Machine-learning estimates, not calculations

Interstitial palladium (Pd_i) diffusion in monoclinic HfO2 (2+ charge state) was studied in ML-predicted r²SCAN, where its migration barrier equals 3.66 eV.